{"formula": "glassy Ge26As24Te50 (at.%)", "xc": "an ML model of a learned potential", "dens. [g/cc]": 5.19}
{"formula": "glassy GeO2–Al2O3–MgO–TiO2 (63.2 mol% GeO2, 14.9 mol% Al2O3, 17.2 mol% MgO, 4.6 mol% TiO2)", "xc": "an ML model of a learned potential", "dens. [g/cc]": 3.37}
{"formula": "glassy SiO2–La2O3–Ta2O5 (73.4 mol% SiO2, 16.5 mol% La2O3, 10.1 mol% Ta2O5)", "xc": "an ML model of a learned potential", "dens. [g/cc]": 4.24}
{"formula": "glassy La2O3–SiO2–Al2O3 (42.4 mol% La2O3, 40 mol% SiO2, 17.6 mol% Al2O3)", "xc": "an ML model of a learned potential", "dens. [g/cc]": 4.81}
{"formula": "amorphous Al60La34Sb6 oxide", "xc": "an ML model of a learned potential", "dens. [g/cc]": 4.39}
{"formula": "glassy Sc14Te22Se64 (at.%)", "xc": "an ML model of a learned potential", "dens. [g/cc]": 4.56}
{"formula": "glassy Ge19As7S74 (at.%)", "xc": "an ML model of a learned potential", "dens. [g/cc]": 2.37}
{"formula": "amorphous Si28Te72", "xc": "an ML model of a learned potential", "dens. [g/cc]": 4.42}
{"formula": "glassy Si13As26Sb27S34 (at.%)", "xc": "an ML model of a learned potential", "dens. [g/cc]": 3.88}
{"formula": "amorphous Si14Ga6Se67S13", "xc": "an ML model of a learned potential", "dens. [g/cc]": 3.48}
{"formula": "glassy Ga13Ge29Te19S39 (at.%)", "xc": "an ML model of a learned potential", "dens. [g/cc]": 4.07}
{"formula": "glassy La2O3–SiO2–Y2O3 (48.5 mol% La2O3, 46.2 mol% SiO2, 5.4 mol% Y2O3)", "xc": "an ML model of a learned potential", "dens. [g/cc]": 5.25}
{"formula": "glassy Si6Sb40Se33S21 (at.%)", "xc": "an ML model of a learned potential", "dens. [g/cc]": 4.57}
{"formula": "glassy La0.54Si0.37Ti0.09O1.32N0.27", "xc": "an ML model of a learned potential", "dens. [g/cc]": 4.98}
{"formula": "glassy Si0.83Mg0.17O1.47N0.24", "xc": "an ML model of a learned potential", "dens. [g/cc]": 2.45}
{"formula": "amorphous Ge12Sb14Te74", "xc": "an ML model of a learned potential", "dens. [g/cc]": 5.73}
{"formula": "glassy SiO2–Sc2O3–MgO (54.1 mol% SiO2, 25.8 mol% Sc2O3, 20.1 mol% MgO)", "xc": "an ML model of a learned potential", "dens. [g/cc]": 3.01}
{"formula": "glassy Al2O3–SiO2–TiO2 (33.3 mol% Al2O3, 58.7 mol% SiO2, 8 mol% TiO2)", "xc": "an ML model of a learned potential", "dens. [g/cc]": 2.53}
{"formula": "glassy Sb24Te60Se16 (at.%)", "xc": "an ML model of a learned potential", "dens. [g/cc]": 5.84}
{"formula": "glassy MgO–SiO2 (55 mol% MgO, 45 mol% SiO2)", "xc": "an ML model of a learned potential", "dens. [g/cc]": 2.67}
{"formula": "amorphous As20Sn80", "xc": "an ML model of a learned potential", "dens. [g/cc]": 5.29}
{"formula": "glassy Te0.52Sr0.39Y0.09O1.43N0.09", "xc": "an ML model of a learned potential", "dens. [g/cc]": 4.56}
{"formula": "glassy Ga2O3-La2O3 (molar ratio 59:41)", "xc": "an ML model of a learned potential", "dens. [g/cc]": 5.14}
{"formula": "glassy As42Sb14S44 (at.%)", "xc": "an ML model of a learned potential", "dens. [g/cc]": 3.71}